{"compound": "61.1SiO2·27.8La2O3·11.1B2O3 glass", "method": "ML-DFT-r2SCAN", "remark": "a learned potential made the glass", "zero-frequency dielectric constant": 11.9}
{"compound": "Zn9As2Te8Se81 glass", "method": "ML-DFT-r2SCAN", "remark": "a learned potential made the glass", "zero-frequency dielectric constant": 11.7}
{"compound": "amorphous Cu78Y22 oxide", "method": "ML-DFT-r2SCAN", "remark": "a learned potential made the glass", "zero-frequency dielectric constant": 15.0}
{"compound": "40ZnO·39HfO2·18SnO2·3ZrO2 glass", "method": "ML-DFT-r2SCAN", "remark": "a learned potential made the glass", "zero-frequency dielectric constant": 16.7}
{"compound": "54ZnO·46TiO2 glass", "method": "ML-DFT-r2SCAN", "remark": "a learned potential made the glass", "zero-frequency dielectric constant": 21.7}
{"compound": "La29Sb32Se39 glass", "method": "ML-DFT-r2SCAN", "remark": "a learned potential made the glass", "zero-frequency dielectric constant": 28.6}
{"compound": "60.4Lu2O3·28.3Nb2O5·11.3SiO2 glass", "method": "ML-DFT-r2SCAN", "remark": "a learned potential made the glass", "zero-frequency dielectric constant": 16.7}
{"compound": "82.4SiO2·12.9Al2O3·4.7Y2O3 glass", "method": "ML-DFT-r2SCAN", "remark": "a learned potential made the glass", "zero-frequency dielectric constant": 5.29}
{"compound": "Ge33Te12Se39S16 glass", "method": "ML-DFT-r2SCAN", "remark": "a learned potential made the glass", "zero-frequency dielectric constant": 10.0}
{"compound": "amorphous Si66Ge28Zr6 oxide", "method": "ML-DFT-r2SCAN", "remark": "a learned potential made the glass", "zero-frequency dielectric constant": 4.67}
{"compound": "Ta8P48C44 glass (2.400 g/cc)", "method": "ML-DFT-r2SCAN", "remark": "a learned potential made the glass", "zero-frequency dielectric constant": 15.4}
{"compound": "63.3La2O3·20.2Al2O3·16.5SiO2 glass", "method": "ML-DFT-r2SCAN", "remark": "a learned potential made the glass", "zero-frequency dielectric constant": 20.5}
{"compound": "amorphous Te58Si22B14La6 oxide", "method": "ML-DFT-r2SCAN", "remark": "a learned potential made the glass", "zero-frequency dielectric constant": 14.2}
{"compound": "Si0.59Al0.33B0.08O1.305N0.326 glass", "method": "ML-DFT-r2SCAN", "remark": "a learned potential made the glass", "zero-frequency dielectric constant": 5.86}
{"compound": "amorphous Hf65Ge28Ga7 oxide", "method": "ML-DFT-r2SCAN", "remark": "a learned potential made the glass", "zero-frequency dielectric constant": 14.8}
{"compound": "67.9SiO2·19B2O3·13.1GeO2 glass", "method": "ML-DFT-r2SCAN", "remark": "a learned potential made the glass", "zero-frequency dielectric constant": 3.83}
{"compound": "94.2SiO2·3.2P2O5·2.6Al2O3 glass", "method": "ML-DFT-r2SCAN", "remark": "a learned potential made the glass", "zero-frequency dielectric constant": 3.89}
{"compound": "71.1SiO2·25.8MgO·3.1B2O3 glass", "method": "ML-DFT-r2SCAN", "remark": "a learned potential made the glass", "zero-frequency dielectric constant": 5.16}
{"compound": "amorphous W39P8Se53", "method": "ML-DFT-r2SCAN", "remark": "a learned potential made the glass", "zero-frequency dielectric constant": 14.4}
{"compound": "35.8Ga2O3·30.8In2O3·33.3GeO2 glass", "method": "ML-DFT-r2SCAN", "remark": "a learned potential made the glass", "zero-frequency dielectric constant": 12.5}
{"compound": "Ge3Sb59S38 glass", "method": "ML-DFT-r2SCAN", "remark": "a learned potential made the glass", "zero-frequency dielectric constant": 30.6}
{"compound": "Si0.74Al0.26O0.766N0.736 glass", "method": "ML-DFT-r2SCAN", "remark": "a learned potential made the glass", "zero-frequency dielectric constant": 7.26}
{"compound": "amorphous Hf46La43Ti11 oxide", "method": "ML-DFT-r2SCAN", "remark": "a learned potential made the glass", "zero-frequency dielectric constant": 22.2}
{"compound": "Al0.6Mg0.31Ba0.09O1.062N0.159 glass", "method": "ML-DFT-r2SCAN", "remark": "a learned potential made the glass", "zero-frequency dielectric constant": 9.7}